ML estimates for possibly hypothetical materials (not simulated directly).

[ML-HSE06, on the structure from r2SCAN+U] RbInW5O17 (Cc): ion-clamped dielectric constant = 4.2